Values estimated by a neural network for known or invented materials:

When Nb2TlCoO7 (I-42m) is calculated with ML-DFT-r2SCAN, the m*_DOS (electrons) is 3.0 m0.

We ran ML-r2SCAN+U on manganese hexafluorozirconate (MnZrF6) (Fm-3m) and found that its m*_DOS (electrons) is 13.9 m0.

We ran ML-r2SCAN+rVV10 on Ba3Ga2As4 (C2/c) and found that its m*_DOS (electrons) is 1.25 m0.

We ran ML-r2SCAN+rVV10 on KRb3Zr2MoAsSe8 (P2/c) and found that its m*_DOS (electrons) is 3.2 m0.

When Sr2CuCrO6 (I4/mmm) is calculated with ML-DFT-r2SCAN, the m*_DOS (electrons) is 4.1 m0.

When Ba2Co(PO4)2 (P2_1/c) is calculated with ML-r2SCAN+U, the m*_DOS (electrons) is 22.7 m0.

We ran ML-r2SCAN+U on Mg4Nb2O9 (Pbcn) and found that its m*_DOS (electrons) is 4.0 m0.

We ran ML-r2SCAN+U on Mg6MnFe2Ni3O12 (C2/c) and found that its m*_DOS (electrons) is 5.9 m0.

We ran ML-DFT-r2SCAN on Y3AsO6 (Cmc21) and found that its m*_DOS (electrons) is 4.2 m0.

When Tl2PbO4 (Pnma) is calculated with ML-DFT-r2SCAN, the m*_DOS (electrons) is 1.25 m0.

We ran ML-DFT-r2SCAN on lithium magnesium nitride (LiMgN) (P2_1/c) and found that its m*_DOS (electrons) is 0.35 m0.

When Ba(OH)2 (Pnma) is calculated with ML-DFT-r2SCAN, the m*_DOS (electrons) is 0.50 m0.

We ran ML-DFT-r2SCAN on SrGd2O2(OH)4 (C2/c) and found that its m*_DOS (electrons) is 0.68 m0.

When C12H16NiN12O16K2 (C2/m) is calculated with ML-r2SCAN+rVV10, the m*_DOS (electrons) is 12.3 m0.

When zinc metavanadate (ZnV2O6) (C2/m) is calculated with ML-DFT-r2SCAN, the m*_DOS (electrons) is 7.0 m0.

We ran ML-r2SCAN+rVV10 on Pb3CdS4 (C2/m) and found that its m*_DOS (electrons) is 0.37 m0.